Crystal & Space group & Theory & Result \\
\hline
rhombohedral Li$_{15}$Ga$_{4}$Ni$_{6}$Os$_{5}$O$_{30}$ & R3, no. 146 & ML-hybrid DFT (HSE06) & electronic permittivity 5.13 \\
RbMo6W2O16 & I-43m & ML-hybrid DFT (HSE06) & electronic permittivity 6.25 \\
Al2Zn4Ag2W4S17 & P4/n & ML-DFT (r2SCAN) & electronic permittivity by r2SCAN 5.58 \\
orthorhombic strontium palladium sulfide (SrPdS$_{2}$) & Cmcm, no. 63 & ML-DFT (r2SCAN) & electronic permittivity by r2SCAN 7.30 \\
monoclinic indium gallium sulfide (InGa$_{3}$S$_{5}$) & C2, no. 5 & ML-DFT (r2SCAN) & electronic permittivity by r2SCAN 6.03 \\
hexagonal FrFe(HPO$_{3}$)$_{2}$ & P6$_{3}$mc, no. 186 & ML-r2SCAN+U and HSE06 & electronic permittivity 2.91 \\
O2Pb2SSe & P63mc & ML-DFT (r2SCAN) & electronic permittivity 7.73 \\
orthorhombic TeO$_{3}$ (tellurium trioxide) & Pnma, no. 62 & ML-hybrid DFT (HSE06) & electronic permittivity 4.20 \\
orthorhombic rubidium lithium bismuth bromide (Rb$_{3}$LiBiBr$_{7}$) & Pnma, no. 62 & ML-DFT (r2SCAN) & electronic permittivity by r2SCAN 3.31 \\
orthorhombic bismuth titanium sulfide (Bi$_{2}$TiS$_{5}$) & Cmc2$_{1}$, no. 36 & ML-PBE0 & electronic permittivity 9.5 \\
cubic cerium silver selenide (Ce$_{2}$Ag$_{2}$Se$_{5}$) & P2$_{1}$3, no. 198 & ML-HSE06+D3 & electronic permittivity 11.1 \\
cubic cadmium nickel oxide (Cd$_{31}$NiO$_{32}$) & Pm$\bar{3}$m, no. 221 & ML-hybrid DFT (HSE06) & electronic permittivity 5.15 \\
monoclinic BiSbI$_{6}$ & C2, no. 5 & ML-r2SCAN and r2SCAN+rVV10 & electronic permittivity 6.50 \\
monoclinic chromium indium palladium sulfide (Cr$_{12}$In$_{3}$PdS$_{24}$) & P2/c, no. 13 & ML-r2SCAN and r2SCAN+rVV10 & electronic permittivity 10.7 \\
BaCr2Xe5F22 & P42/mbc & ML-hybrid DFT (HSE06) & electronic permittivity 2.40 \\
rhombohedral indium cobalt chromium oxide (In$_{2}$CoCrO$_{6}$) & R3, no. 146 & ML-hybrid DFT (HSE06) & electronic permittivity 5.10 \\
triclinic Sb$_{2}$SiS$_{5}$ & P$\bar{1}$, no. 2 & ML-DFT (r2SCAN) & electronic permittivity by r2SCAN 6.89 \\
monoclinic zinc cobalt vanadium oxide (Zn$_{2}$CoV$_{2}$O$_{8}$) & C2/m, no. 12 & ML-HSE06, on the structure from r2SCAN+U & electronic permittivity 4.50 \\
monoclinic HfO(SO$_{4}$) (hafnium oxysulfate) & C2/c, no. 15 & ML-hybrid DFT (HSE06) & electronic permittivity 2.89 \\
Cr2RuS5 & C2/c & ML-r2SCAN and r2SCAN+rVV10 & electronic permittivity 15.4 \\
monoclinic AgPS$_{2}$ & C2/c, no. 15 & ML-hybrid DFT (HSE06) & electronic permittivity 6.09 \\
monoclinic C$_{8}$H$_{12}$N$_{2}$O$_{2}$ & P2$_{1}$/c, no. 14 & ML-DFT (r2SCAN) & electronic permittivity by r2SCAN 2.74 \\
monoclinic Na$_{6}$SrHf$_{3}$AgP$_{7}$ & Pc, no. 7 & ML-r2SCAN and r2SCAN+rVV10 & electronic permittivity 8.1 \\
AlKTe4Zn2 & I-42m & ML-hybrid DFT (HSE06) & electronic permittivity 6.54 \\